# Predictions of a model fitted to DFT for possibly hypothetical materials

ML-r2SCAN+U run on Ac6Zn4O13 in Cm finished: K0 = 115 GPa
ML-DD-RSH-CAM run on orthorhombic CaSiS3 in Pnma, Si_i center (remark: further charges may be stable) finished: (0/1+) charge transition level above the VBM = 2.12 eV
ML-HSE06 hybrid DFT run on monoclinic Cs3CuBeTe3 in Cm finished: estimated band gap = 2.40 eV
ML-HSE06 hybrid DFT run on triclinic NbBi3O7 in P-1 finished: ion-clamped dielectric constant = 5.57
ML-r2SCAN meta-GGA run on rhombohedral Y3ThZn4Ag3Au in R-3m finished: estimated band gap = 0.00 eV
ML-r2SCAN meta-GGA run on hexagonal NaCaPt6Au2B2(10-12) surface in P6/mmm finished: specific surface energy = 1.40 J m-2
ML-r2SCAN meta-GGA run on trigonal CaMgMo2N4 in P-3m1 finished: electronic dielectric permittivity εel (r2SCAN meta-GGA) = 11.9
ML-r2SCAN+rVV10 run on PbO(001) (litharge structure) covered by Ca(111) (remark: this method failed a lab check) finished: work of separation W_sep = 0.45 J m-2
ML-r2SCAN meta-GGA run on rhombohedral Ra2PbCeO6 in R-3 finished: ion-clamped dielectric constant = 5.13
ML-r2SCAN meta-GGA run on trigonal Hf3AlCN in P-3m1 finished: heat of formation = -1.16 eV per atom
ML-r2SCAN with HSE06 band edges run on Ba2SrWO6 in I4/m, F on O's site (remark: further charges may be stable) finished: (0/1+) charge transition level above the VBM = 3.84 eV
ML-r2SCAN with HSE06 band edges run on Mg3Si4Se5 in Fmm2, interstitial Mg (remark: further charges may be stable) finished: (0/1+) charge transition level above the VBM = 1.22 eV
ML-r2SCAN meta-GGA run on a-Y0.49Sr0.3Si0.21O1.455 (remark: a learned potential made the glass) finished: total dielectric constant (electronic + ionic) = 13.9
ML-HSE06 hybrid DFT run on tetragonal MgP2N4(112) surface in I-42d, from the bulk band edges finished: ionization potential (IP) = 7.35 eV
ML-r2SCAN meta-GGA run on orthorhombic Rb2C2O4 in Pbam finished: estimated band gap = 3.45 eV
ML-r2SCAN meta-GGA run on orthorhombic SrAl2 in Imma, Al–Sr antisite pair, charge: 0 finished: energy cost of swapping two nearby atoms = 3.39 eV
ML-r2SCAN meta-GGA run on tetragonal Co3Cu4(001) surface in I4/mmm finished: electron work function = 4.43 eV
ML-r2SCAN+rVV10 run on orthorhombic Cs2S3(111) surface in Cmc2_1 finished: specific surface energy = 0.26 J m-2
ML-r2SCAN meta-GGA run on orthorhombic Rh3PdSi2 in Pmc2_1 finished: room-temperature resistivity = 58 μΩ·cm
ML-HSE06 + SOC run on Si0.09375Ge0.90625/In0.1875Al0.8125As0.375P0.3125Sb0.3125 on GaAs0.5625Sb0.4375(001) (remark: this method failed a lab check) finished: valence-band offset (first layer minus the second layer) = 0.78 eV
ML-r2SCAN meta-GGA run on C12H6O4S4 in P21/c, (011) surface, from the bulk band edges finished: ionization potential (IP) = 5.19 eV
ML-r2SCAN meta-GGA run on Hf3Rh5 on Cd2SeTe(110) finished: interfacial energy γ = 0.81 J m-2
ML-r2SCAN meta-GGA run on orthorhombic In2WO6 in Pca2_1 (remark: without LO-TO splitting) finished: highest optical phonon frequency at Γ = 879 cm^-1
an ML model of a dielectric-dependent hybrid + SOC run on β-Ga2O3/β-AlGaO3, (010) orientation, at the in-plane lattice constant of β-Al0.75Ga1.25O3 (remark: this method failed a lab check) finished: conduction-band offset (second layer minus the first layer) = 1.14 eV